# Neural-network predictions for possibly hypothetical materials (not first-principles results)

compound	functional	remark	result
PbZr0.75Sn0.25O3–LaScO3 heterointerface, (001) orientation, at the in-plane lattice constant of Sr0.5Pb0.5HfO3	an ML model of a dielectric-dependent hybrid with spin–orbit coupling	this method failed a lab check	CBM of LaScO3 relative to PbZr0.75Sn0.25O3 2.01 eV
LaScO3–PbTi0.25Ge0.75O3 heterointerface, (001) orientation, at the in-plane lattice constant of LaScO3	an ML model of a dielectric-dependent hybrid with spin–orbit coupling	this method failed a lab check	CBM of PbTi0.25Ge0.75O3 relative to LaScO3 -2.75 eV
PbZrO3–LaScO3 heterointerface, (001) orientation, at the in-plane lattice constant of Ba0.5Pb0.5SnO3	an ML model of a dielectric-dependent hybrid with spin–orbit coupling	this method failed a lab check	CBM of LaScO3 relative to PbZrO3 1.87 eV
PbSnO3–LaGa0.25Sc0.75O3 heterointerface, (001) orientation, at the in-plane lattice constant of Ba0.5Sr0.5HfO3	an ML model of a dielectric-dependent hybrid with spin–orbit coupling	this method failed a lab check	CBM of LaGa0.25Sc0.75O3 relative to PbSnO3 2.73 eV
La0.5Y0.5Al0.5In0.5O3/PbTiO3 on PrScO3(001)	an ML model of a dielectric-dependent hybrid with spin–orbit coupling	this method failed a lab check	CBM of PbTiO3 relative to La0.5Y0.5Al0.5In0.5O3 -2.49 eV
K0.5Ag0.5NbO3–Sr0.5Ca0.5ZrO3 heterointerface, (001) orientation, at the in-plane lattice constant of KTaO3	an ML model of a dielectric-dependent hybrid with spin–orbit coupling	this method failed a lab check	CBM of Sr0.5Ca0.5ZrO3 relative to K0.5Ag0.5NbO3 2.54 eV
SrHfO3–AgNb0.25Sb0.75O3 heterointerface, (001) orientation, at the in-plane lattice constant of BiAl0.25Sc0.75O3	an ML model of a dielectric-dependent hybrid with spin–orbit coupling	this method failed a lab check	CBM of AgNb0.25Sb0.75O3 relative to SrHfO3 -3.35 eV
BaZr0.5Ti0.5O3–PbSnO3 heterointerface, (001) orientation, at the in-plane lattice constant of Ba0.5Ca0.5Hf0.5Ti0.5O3	an ML model of a dielectric-dependent hybrid with spin–orbit coupling	this method failed a lab check	CBM of PbSnO3 relative to BaZr0.5Ti0.5O3 -0.42 eV